Estimated by a model fitted to DFT

formula & space group & case & functional & result \\
\hline
diamond cubic Si & Fd-3m & interstitial Li next to interstitial Li & ML-estimated HSE06 & binding energy of the complex (Li$_{i}^{•}$ + Li$_{i}^{•}$ ⇌ (Li$_{i}$-Li$_{i}$)$^{••}$, energy cost of separating the pair) -0.39 eV \\
wurtzite ZnO & P63mc & As on O's site next to Na on Zn's site & ML-estimated HSE06 & binding energy of the complex (As$_{O}$′ + Na$_{Zn}$′ ⇌ (As$_{O}$-Na$_{Zn}$)′′, energy cost of separating the pair) -0.8 eV \\
α-alumina & - & rhenium-lanthanum pair (ReAl–LaAl) & ML-estimated HSE06 & binding energy of the complex (La$_{Al}^{×}$ + Re$_{Al}$′′ + e⁻ ⇌ (La$_{Al}$-Re$_{Al}$)′′′, energy cost of separating the pair) 0.61 eV \\
wurtzite gallium nitride & P6$_{3}$mc & vacancy-barium pair (VGa–BaGa) & estimated HSE06 & binding energy of the complex (Ba$_{Ga}^{•}$ + V$_{Ga}^{•}$ ⇌ (Ba$_{Ga}$-V$_{Ga}$)$^{••}$, energy cost of separating the pair) 2.9 eV \\
4H-silicon carbide & - & phosphorus-indium pair (PC–InC) & ML-estimated HSE06 & binding energy of the complex (Fermi level at the valence band maximum, energy cost of separating the pair) -0.62 eV \\
rutile (titanium dioxide) & - & iron-rhenium pair (Fe$_{i}$–Re$_{Ti}$) & ML-HSE06 & binding energy of the complex (neutral pair from neutral constituents, energy cost of separating the pair) 0.36 eV \\
cubic yttrium oxide & Ia$\bar{3}$ & lithium-hafnium pair (Li$_{i}$–Hf$_{Y}$) & ML-predicted HSE06 & binding energy of the complex (Hf$_{Y}^{•}$ + Li$_{i}^{•}$ ⇌ (Hf$_{Y}$-Li$_{i}$)$^{••}$, energy cost of separating the pair) -0.11 eV \\
α-quartz silica & - & fluorine-strontium pair (F$_{i}$–Sr$_{Si}$) & surrogate HSE06 & binding energy of the complex (Sr$_{Si}$′′ + F$_{i}$′ ⇌ (Sr$_{Si}$-F$_{i}$)′′′, energy cost of separating the pair) -0.62 eV \\